ML-r²SCAN with HSE06 band edges gives interstitial Cu (Cu_i) in Sc2Se3 (scandium selenide) (space group Fddd) (remark: further charges may be stable) an ε(+/0) − Ev of 1.43 eV.

ML-HSE06 hybrid DFT gives Mg replacing Li (MgLi) in LiBaAs (lithium barium arsenide) (space group P-6m2) (remark: further charges may be stable) an ε(+/0) − Ev of 1.06 eV.

ML-HSE06 hybrid DFT gives interstitial H (H_i) in InSbO4 (space group P21/c) (remark: further charges may be stable) an ε(+/0) − Ev of 2.73 eV.

ML-r²SCAN with HSE06 band edges predicts that Ac on the In site (AcIn) in AcInO3 (actinium indium oxide) (space group R-3c) (remark: further charges may be stable) has an ε(+/0) − Ev of 0.56 eV.

ML-HSE06 hybrid DFT predicts that interstitial H (H_i) in calcium ferrite-type SrIn2O4 (remark: further charges may be stable) has an ε(+/0) − Ev of 3.47 eV.

ML-DD-RSH-CAM predicts that F on O's site in LaAcO2(O2) (space group C2/m) (remark: further charges may be stable) has an ε(+/0) − Ev of 2.76 eV.

ML-r²SCAN with HSE06 band edges predicts that Si on Ga's site in BiGaIr2S6 (space group P21/m) (remark: further charges may be stable) has an ε(+/0) − Ev of 1.60 eV.

ML-r²SCAN with HSE06 band edges gives Ca replacing As (CaAs) in Ni2GeB6As4O19 (space group R3) (remark: further charges may be stable) an ε(+/0) − Ev of 0.76 eV.

ML-HSE06 hybrid DFT predicts that Ga replacing Nd (GaNd) in NdMoO4Br (space group P-1) (remark: further charges may be stable; 4f levels left out) has an ε(+/0) − Ev of 0.53 eV.

ML-r²SCAN with HSE06 band edges gives an O self-interstitial (O_i) in SrCa3Ge2O8 (space group P-1) (remark: further charges may be stable) an ε(+/0) − Ev of 1.02 eV.

ML-r²SCAN with HSE06 band edges predicts that Li replacing Zn (LiZn) in ZnGa2GeN4 (space group I-42m) (remark: further charges may be stable) has an ε(+/0) − Ev of 0.01 eV.

ML-DD-RSH-CAM predicts that a Se self-interstitial (Se_i) in Zn15Te8Se4S3 (space group C2) (remark: further charges may be stable) has an ε(+/0) − Ev of 0.35 eV.

ML-r²SCAN with HSE06 band edges predicts that a Se monovacancy (VSe) in AcLaSeO2 (space group P21) (remark: further charges may be stable) has an ε(+/0) − Ev of 2.99 eV.

ML-HSE06 hybrid DFT gives C on O's site in TeIrSe3O12 (space group Pmna) (remark: further charges may be stable) an ε(+/0) − Ev of 0.93 eV.

ML-HSE06 hybrid DFT predicts that Br replacing Se (BrSe) in ZrSe3 (zirconium selenide) (space group P21/m) (remark: further charges may be stable) has an ε(+/0) − Ev of 1.01 eV.

ML-r²SCAN with HSE06 band edges predicts that an O self-interstitial (O_i) in Y2SrPuO6 (yttrium strontium plutonium oxide) (space group R-3) (remark: further charges may be stable) has an ε(+/0) − Ev of 0.62 eV.